This document contains no calculations or measurements, only machine-learned estimates of what each named method would give. Some random noise has been added.

Note on the vacancy–manganese complex (V$_\text{Si}$–Mn$_\text{i}$) in diamond cubic Si: binding energy for neutral pair from neutral constituents (positive if bound) with ML-predicted HSE06 is 3.08 eV.
Within ML-predicted HSE06, the binding energy of the complex (neutral pair from neutral constituents, energy cost of separating the pair) for the H–Te complex (H_Sb–Te_Sb) in zinc-blende GaSb (F4̄3m, #216) comes to 1.0 eV.
In the ML-predicted HSE06 description of a nearest-neighbor Se_Ge–Cu_Ge pair in zincblende SiGe (an ordered alloy), the binding energy Eb for neutral pair from neutral constituents (positive if bound) is about 1.3 eV.
Next is a monovacancy with one Ga and one N substituted in its first shell in diamond-cubic Ge (remark: all defects neutral), where ML-predicted HSE06 puts the total cluster binding energy at 2.13 eV.
Result for Ga on Ge's site next to Ta on Ge's site in diamond-cubic Ge (Fd-3m), ML-predicted HSE06 level, E_bind (neutral pair from neutral constituents, isolated defects minus complex): 0.27 eV.
The ML-predicted r2SCAN prediction for the solute segregation energy (energy with the dopant at its preferred interface site less that with it in the semiconductor) of P at a site normally held by Si sitting between the NbPt<sub>2</sub> (relaxed from COD 1523673) film and the Si(111) surface (remark: an idealized interface) is about -1.0 eV.
Question: For arsenic incorporated on the germanium sublattice next to interstitial vanadium in α-quartz GeO2 (P3121), what is the binding energy (neutral pair from neutral constituents, positive = bound) in ML-predicted HSE06? Answer: about 2.2 eV.
Based on ML-predicted r2SCAN, the segregation energy (minimum dopant energy over interface sites minus its energy within the semiconductor) for N occupying one Si site in the interfacial region of ScGe/Si(001) (remark: an idealized interface) is estimated at -3.6 eV.
Evaluating the binding energy (positive if they attract) (between neutral defects) for Cu on Si's site next to interstitial Co in diamond cubic Si (Fd-3m) with ML-predicted HSE06 gives 1.37 eV.
For a system consisting of the Ag_i defect bound to the vacancy-dopant cluster Te4V in diamond-cubic Ge (Fd-3m) (remark: all defects neutral), the ML-predicted HSE06 interstitial-to-cluster binding energy is about 1.4 eV.
Method: ML-predicted r²SCAN+rVV10; property: relaxed separation work (lower of the values for leaving the impurity on the film or on the substrate); structure: Ru(0001) on ZrC(110) (rock salt structure) with H at an areal density of 4.0 nm^-2 trapped beneath the film (remark: this method has passed no lab check, and failed one on pairs that react); value: about 4.00 J/m^2.
What does ML-predicted r²SCAN+rVV10 give for the relaxed work of adhesion of the Al(001)/MgO(001) (rock salt structure) interface with an amount of Mg equivalent to 0.90 ML (remark: this method failed a lab check: a work of adhesion's change between two substrates)? 0.6 J/m^2.
According to ML-predicted r2SCAN, the solute segregation energy (energy with the dopant at its preferred interface site less that with it in the semiconductor) for substitutional B placed at the Ta<sub>2</sub>AlC-on-Si(001) interface (remark: an idealized interface) equals -1.0 eV.
Here the E$_{bind}$ for neutral defects (isolated defects minus complex) for a Ta$_{\mathrm{Si}}$-S$_{\mathrm{Ge}}$ pair in zinc-blende Si$_{0.5}$Ge$_{0.5}$ (F$\bar{4}$3m, an ordered alloy) is given by ML-predicted HSE06 as 1.6 eV.
